Output of a DFT surrogate for materials that may not exist (not calculations).

C9H8MgN2O6 (Cc), Al on C's site, in the growth that favours it most / ML-r2SCAN with HSE06 band edges (remark: further charges may be stable) / formation energy with Fermi level in mid gap 4.2 eV
InGa2Te3 (C2/m), O on Te's site, in the growth that favours it most / ML-r2SCAN+rVV10 with HSE06 band edges (remark: further charges may be stable) / formation energy with Fermi level in mid gap 1.3 eV
BaLa4Th2RuO13 (P2_12_12), Th self-interstitial, growth conditions most conducive to defect formation / ML-r2SCAN with HSE06 band edges (remark: further charges may be stable) / formation energy with Fermi level in mid gap 4.4 eV
Ba5Ge2N6 (C2/c), Ni on Ge's site / an ML model of the study of a defect (r2SCAN, against HSE06's band edges) (remark: further charges may be stable) / defect's formation energy in mid-gap, under the growth that favours it 1.7 eV
weberite-type Y3TaO7 (C222_1), substitutional Cl impurity at the O site, growth conditions most conducive to defect formation / ML-r2SCAN with HSE06 band edges (remark: further charges may be stable) / formation energy with Fermi level in mid gap 0.7 eV
copper aluminum diselenide (CuAlSe2) (Pm), Al self-interstitial, growth conditions most conducive to defect formation / ML-r2SCAN with HSE06 band edges (remark: further charges may be stable) / formation energy with Fermi level in mid gap 3.8 eV
MgGa2SiAs4 (I-42m), Mg-on-Ga antisite, growth conditions most conducive to defect formation / ML-r2SCAN with HSE06 band edges (remark: further charges may be stable) / formation energy with Fermi level in mid gap 0.3 eV
Li2TiAg2S4 (Amm2), La on Li's site, in the growth that favours it most / ML-r2SCAN with HSE06 band edges (remark: further charges may be stable) / formation energy with Fermi level in mid gap 2.6 eV
Ba4Ga2O7 (P2_1/c), substitutional N impurity at the O site, growth conditions most conducive to defect formation / ML-r2SCAN with HSE06 band edges (remark: further charges may be stable) / formation energy with Fermi level in mid gap 1.5 eV
ZnBeS2 (Pmc21), Ge on S's site / an ML model of the study of a defect (r2SCAN+rVV10, against HSE06's band edges, with one trapped carrier's self-interaction removed) (remark: further charges may be stable) / defect's formation energy in mid-gap, under the growth that favours it 2.8 eV
CaTiSiO5 (C2/c), Ni on Si's site, in the growth that favours it most / ML-r2SCAN with HSE06 band edges (remark: further charges may be stable) / formation energy with Fermi level in mid gap 1.6 eV
CsNa2P11 (R32), Na vacancy defect, growth conditions most conducive to defect formation / ML-r2SCAN with HSE06 band edges (remark: further charges may be stable) / formation energy with Fermi level in mid gap 0.6 eV
HoPS (Pnma), substitutional B impurity at the S site, growth conditions most conducive to defect formation / ML-r2SCAN with HSE06 band edges (remark: further charges may be stable) / formation energy with Fermi level in mid gap 3.2 eV
Ca2SiSe4 (Pnma), Br on Se's site, in the growth that favours it most / ML-r2SCAN+rVV10 with HSE06 band edges (remark: further charges may be stable) / formation energy with Fermi level in mid gap 1.1 eV
Cu3Sc2GaO6 (P63/mcm), F on O's site / an ML model of the study of a defect (r2SCAN, against HSE06's band edges, with one trapped carrier's self-interaction removed) (remark: further charges may be stable) / defect's formation energy in mid-gap, under the growth that favours it 1.9 eV
Ra3MgNb2O9 (P1), Nb vacancy defect, growth conditions most conducive to defect formation / ML-r2SCAN with HSE06 band edges (remark: further charges may be stable) / formation energy with Fermi level in mid gap 2.4 eV
Zn2AsP3 (P21/c), C on As's site, in the growth that favours it most / ML-r2SCAN with HSE06 band edges (remark: further charges may be stable) / formation energy with Fermi level in mid gap 1.9 eV
Cu2Al2Te3Se (C2), substitutional Zn impurity at the Cu site, growth conditions most conducive to defect formation / ML-r2SCAN+rVV10 with HSE06 band edges (remark: further charges may be stable) / formation energy with Fermi level in mid gap 0.9 eV
K3La3CeS8 (I4_1/amd), H at an interstitial site, growth conditions most conducive to defect formation / ML-r2SCAN+rVV10 with HSE06 band edges (remark: further charges may be stable) / formation energy with Fermi level in mid gap 0.7 eV
Tl2SiTe2Se (P2_1/c), Tl-on-Si antisite, growth conditions most conducive to defect formation / ML-r2SCAN with HSE06 band edges (remark: further charges may be stable) / formation energy with Fermi level in mid gap 0.8 eV
tin(IV) sulfite (Sn(SO3)2) (I-43m), O vacancy defect, growth conditions most conducive to defect formation / ML-r2SCAN with HSE06 band edges (remark: further charges may be stable) / formation energy with Fermi level in mid gap 1.2 eV
Ba2Si5N8 (Pmn2_1), Pt at an interstitial site / an ML model of the study of a defect (r2SCAN, against HSE06's band edges) (remark: further charges may be stable) / defect's formation energy in mid-gap, under the growth that favours it 5.7 eV
AgPSe3F6 (C2/m), substitutional S impurity at the F site, growth conditions most conducive to defect formation / ML-r2SCAN+rVV10 with HSE06 band edges (remark: further charges may be stable) / formation energy with Fermi level in mid gap 1.5 eV
SnSi23O48 (C2), Si vacancy defect, growth conditions most conducive to defect formation / ML-r2SCAN with HSE06 band edges (remark: further charges may be stable) / formation energy with Fermi level in mid gap 6.3 eV